Output of a DFT surrogate.

Y9Mn10Si2N18 in R-3m | ML-r2SCAN | magnon band width 168 meV